Estimates for ideal, clean interfaces

crystal, functional, remark, W_sep [J/m²]
orthorhombic iridium monosilicide (010)/hexagonal molybdenum mononitride (10-11), ML-estimated r2SCAN+rVV10, -, 3.19
cubic LaZn(100)/bcc potassium(110), ML-estimated r2SCAN+rVV10, -, 0.73
tetragonal Pt3Ge(101)/MAX-phase Zr2InN(0001), ML-estimated r2SCAN+rVV10, -, 5.2
α-SrUO4(01-12)/trigonal CaIr2P2(0001), ML-estimated r2SCAN+rVV10, -, 1.19
scandium nitride (001) with a barium(110) overlayer, ML-estimated r2SCAN+rVV10, this method failed its lab check, 0.66
Cc Cu2SnS3(010) on Cmm2 V2MoO8(010), ML-estimated r2SCAN+rVV10, -, 0.74
C15 PrMg2(110)/cubic cobalt(II) oxide (100), ML-estimated r2SCAN+rVV10, this method failed a lab check: work of separation, 1.68
Li(110) on LaOBr(001) (matlockite structure), ML-estimated r2SCAN+rVV10, this method failed a lab check: a work of adhesion's change between two substrates, 0.44